Estimated by a model fitted to DFT

monoclinic HfO2, nearest-neighbour configuration of La substituting for Hf and a single P atom replacing O; surrogate HSE06; stabilization energy of the pair in La_Hf(-1) + P_O(+3) → La_Hf–P_O(+2) 1.3 eV